Surrogate-model predictions

compound, symmetry, system, theory, remark, result
4H-SiC, -, "selenium at a carbon site next to an extra, interstitial oxygen atom", ML-predicted HSE06, -, binding energy for Se_C(+2) + O_i(0) → Se_C–O_i(+2) -0.03 eV
monoclinic ZrO2, P21/c, Ga on O's site next to Sn on Zr's site, surrogate HSE06, shallow levels aren't counted, transition level for -2/-4 relative to the VBM 4.76 eV
tetragonal rutile SnO2, -, Na atom at an interstitial site beside Br on the O site, ML-HSE06, -, binding energy (positive if they attract) (Fermi level at the valence band's top) -0.63 eV
alpha-Al2O3, R-3c, 1NN complex of In substituting for Al with substitutional Ag on the Al site, ML-predicted HSE06, shallow levels aren't counted, energy of the +2/+1 transition above the valence band top 0.08 eV